# Predictions of a model fitted to DFT for real and hypothetical materials (not first-principles results)

## Sr$_{3}$Ag$_{2}$Si$_{2}$ in C2/m, No. 12
ML-r2SCAN results
elastic stiffness constant C$_{13}$: 27 GPa

## Sc6RhAl3 in P21/m
ML-r2SCAN results
unscreened Drude plasma energy: 1.89 eV

## Ta$_{30}$Co$_{2}$BiPd in Pmmm, No. 47
ML-r2SCAN results
ε″ (interband, 0.5 eV): 106

## Ag$_{3}$Zn$_{3}$Ga in P$\bar{1}$, No. 2
ML-r2SCAN results
imaginary relative permittivity (2nk) at 633 nm: 25.3

## Rb2ZnGe2O6 in C2221
ML-r2SCAN results
effective mass of electrons along the crystallographic c axis: 0.43 m_e

## Pb(111) bonded to ε-TaN-structured TaN(10$\bar{1}$1)
ML-r2SCAN+rVV10 results
remark: this method failed a lab check
equilibrium contact angle: 0 °

## Nd$_{6}$Sn$_{2}$PTe$_{3}$ in Cmm2, No. 35
ML-r2SCAN+rVV10 results
product of bulk resistivity and mean free path (ρ$_{0λ}$) along the optimal axis: 36.6 ×10⁻¹⁶ Ω m²

## GeS$_{2}$O$_{5}$ in Cmcm, No. 63
ML-r2SCAN+rVV10 results
estimated band-gap deformation potential dE_g/d ln V: 0.62 eV

## Ca$_{7}$ScAl$_{5}$S$_{2}$ in Immm, No. 71
ML-r2SCAN results
volume-normalized absorption cross section of a small nanosphere in water (700–1350 nm): 5.90 μm²/μm³

## N$_{2}$RhPd$_{3}$Ge$_{4}$ in P4mm, No. 99
ML-r2SCAN results
ε″ (interband, 3 eV): 10.9

## MgBe2S3 in Cc, Zn on Mg's site, in the growth that favours it most
ML-r2SCAN with HSE06 band edges results
remark: further charges may be stable
formation energy in the 0 charge state with the Fermi level at the valence band maximum: -0.09 eV

## AgHf$_{4}$C$_{2}$S in P$\bar{6}$m2, No. 187
ML-r2SCAN results
ε″ (interband, 0.75 eV): 40.7